{"compound": "Ga2O3(100) (C2/m)/Cu2HgSiTe4(001) (I-42m) heterojunction", "method": "ML-r2SCAN+rVV10 with HSE06 band edges", "valence offset (film less substrate) [eV]": -3.40}